Output of a DFT surrogate for materials that may not exist:

With ML-HSE06 hybrid DFT, we obtain for NiCu2GeO5 [C2/m] an electronic permittivity of 4.02. Calculations on In–Si–Sb–Te glass (21 at.% In, 29 at.% Si, 17 at.% Sb and 33 at.% Te) with ML-r2SCAN meta-GGA (remark: a learned potential made the glass) yield a static dielectric constant of 26.2. With ML-r2SCAN meta-GGA, we obtain for Si2GdO4 [I4/mmm] a shear modulus of 60 GPa. Calculations on the (001) surface of GeSi7C8 [P-4m2] with ML-r2SCAN meta-GGA yield an ionization potential of 5.07 eV. Calculations on the interface of Pb0.5Ba0.5HfO3 with KTaO3 on CaTiO3(001) with an ML model of a dielectric-dependent hybrid + SOC (remark: this method failed a lab check) yield a hole barrier from the first layer into the second of 1.11 eV. Calculations on AlAu5Mg2 [P1] with ML-r2SCAN meta-GGA yield a shear modulus of 27.5 GPa. Calculations on a neutral Se vacancy defect in scandium(III) selenide (Sc2Se3) [P4/mbm] (under selenium-rich conditions) with ML-r²SCAN+D4 yield a defect formation energy of 3.26 eV. Calculations on aluminum tantalum oxynitride glass (Al0.8Ta0.2O0.85N0.567) with an ML model of a learned potential yield a density of 4.52 g/cm³. Calculations on C7H24NNaO5Se2 [P-1] with ML-r²SCAN+rVV10 yield a hole mass of 13.6 m_e. Calculations on NiAg2SiO4 [Pc] with ML-r2SCAN meta-GGA yield a hole mass of 6.0 m_e. With ML-r²SCAN with HSE06 band edges, we obtain for CdS(0001) contacted by Hf3Ge2 (remark: this method failed a lab check) an electron barrier of -0.31 eV. Calculations on Ge–Sb–Se glass (20 at.% Ge, 11 at.% Sb and 69 at.% Se) with an ML model of a learned potential yield a density of 4.29 g/cm³. With ML-r²SCAN+rVV10, we obtain for amorphous Hf90Lu10 oxynitride with 14% N (remark: a learned potential made the glass) a Young's modulus of 153 GPa. Calculations on FrMnHP3O10 [C2] with ML-HSE06 hybrid DFT yield an electronic permittivity of 2.70. Calculations on a (310) slab of B2 ZnDy with ML-r2SCAN meta-GGA yield a surface energy of 1.32 J/m². Calculations on GdCuIBr3 [C2] with ML-G0W0 with spin-orbit coupling yield a predicted band gap of 3.84 eV. Calculations on InAlAs2(110) contacted by ZrRuSi with ML-r2SCAN meta-GGA yield an interface energy of 0.92 J/m². With ML-r²SCAN+rVV10, we obtain for GeTe(11-20) [R3m] with a Ti3AlN(100) [Pm-3m] overlayer (remark: this method failed a lab check) a work of separation of 1.99 J/m². Calculations on a (001) slab of V2CdCs2O6Cl2 [Cm] (from the bulk band edges) with ML-HSE06 hybrid DFT yield an ionization potential of 7.40 eV. With ML-r2SCAN meta-GGA, we obtain for Cu3Zr5 [P4/mmm] an energy of formation of -0.10 eV per atom. With an ML model of a dielectric-dependent hybrid + SOC, we obtain for the interface of β-Ga1.5Al0.5O3 with β-AlGa0.5In0.5O3 on β-Al0.75Ga1.25O3(−201) (remark: this method failed a lab check) an electron barrier from the first layer into the second of -0.14 eV. Calculations on vanadium at the Sr position in distrontium silicide (Sr2Si) [Pnma] with ML-HSE06 hybrid DFT (remark: further charges may be stable) yield a transition level above valence band (+1/0) of 0.31 eV. Calculations on a MgPb/a-HfO2 stack, with 7 interfacial O atoms per nm² with ML-r2SCAN meta-GGA (remark: a learned potential made the glass) yield a unrelaxed work of separation of 3.63 J/m². Calculations on Ag3Ga2AlMg3Te9 [P-1] with ML-r²SCAN and r²SCAN+rVV10 yield an electronic permittivity of 7.17.